Surrogate-model predictions

Within estimated HSE06, Zn on Y's site next to interstitial C in cubic Y2O3 (space group Ia-3) (remark: shallow levels aren't counted) is found to have a transition level above valence band (0/-1) of 3.3 eV. Within ML-estimated HSE06, a defect pair of a sodium atom occupying an aluminum lattice site and a zirconium atom occupying an aluminum lattice site in wurtzite AlN (space group P6₃mc) (remark: shallow levels aren't counted) is found to have a transition level above valence band (+1/0) of 0.79 eV. Within estimated HSE06, Si on Hf's site next to interstitial Cr in HfO2 (space group Pca21) (remark: shallow levels aren't counted) is found to have a transition level above valence band (+1/0) of 3.89 eV. Within estimated HSE06, a defect pair of an indium atom occupying a lanthanum lattice site and an yttrium atom occupying a lanthanum lattice site in hexagonal La₂O₃ (remark: shallow levels aren't counted) is found to have a transition level above valence band (0/-2) of 4.67 eV. A defect pair of substitutional bismuth and the lithium interstitial in diamond cubic Si (space group Fd3̄m) was studied in surrogate HSE06 (remark: shallow levels aren't counted), where its transition level above valence band (+2/+1) equals 0.78 eV. Within estimated HSE06, a defect pair of a sodium atom occupying a silicon lattice site and a phosphorus atom occupying a silicon lattice site in low quartz (SiO₂) (remark: shallow levels aren't counted) is found to have a transition level above valence band (0/-1) of 2.58 eV. A defect pair of a carbon atom occupying a selenium lattice site and a phosphorus atom occupying a selenium lattice site in 2H-WSe₂ (space group P6₃/mmc) was studied in estimated HSE06 (remark: shallow levels aren't counted), where its transition level above valence band (-2/-3) equals 1.43 eV. Within ML-estimated HSE06, Ag on Zn's site next to interstitial O in InGaZnO4 (space group P2/m) (an ordered alloy) (remark: shallow levels aren't counted) is found to have a transition level above valence band (0/-1) of 1.34 eV.